Rough figures, taken from calculations and perturbed at random.

Modelling Li substituting for Ga adjacent to Cl substituting for O (Li_Ga–Cl_O) in beta-Ga2O3 (C2/m, #12) with approximate HSE, one finds that the transition level below conduction band (0/-1) is 2.70 eV.
Going by approximate HSE06 (VASP, unrelaxed, k points: 2), the segregation energy from the bulk for the P impurity occupying Si site 3 in atomic plane 2 of an amorphous Ti0.62(Si,Ge)0.38 contact to Si0.5Ge0.5 (sample 2, neighbouring atoms: 1 Ti, 2 Ge and 2 Si) should be -0.52 eV.
For the top of the highest hop in which the guest moves of O-vacancy-assisted migration of O-site F in tetragonal SnO (+1 charge state), approximate r²SCAN yields about 1.79 eV.
Approximate r²SCAN segregation energy (from the interior of Si) for P substituting for Ge or Si at the Si0.5Ge0.5/Si(110) heterointerface (areal density 0.6 × 10¹⁴ cm⁻²) (remark: the alloy is an ordered stand-in): about -0.05 eV.
For reference, the approximate r2SCAN+rVV10 with HSE06 band edges conduction offset (film less substrate) for the CaS(100) [Fm-3m]/In2S3(001) [I4_1/amd] interface is 2.0 eV.
Within the approximate r²SCAN approximation, the metastable transition level above valence band (+6/+5) for H in an interstitial position adjacent to N substituting for O (H_i–N_O) in o-HfO2 (Pca2_1, #29) (remark: the host may rearrange around N_O–H_i(+6); N_O–H_i(+6) may not be converged) takes the value -0.5 eV.
Next is N substituting for Ge or Si at the Si0.75Ge0.25/Si(001) heterointerface (areal density 1.69 × 10¹⁴ cm⁻²) (remark: another sort of site lies lower; the alloy is an ordered stand-in; a nearly equal site gives another shift), where approximate HSE puts the shift of the band offsets (Si0.75Ge0.25 less Si) at 0.04 eV.
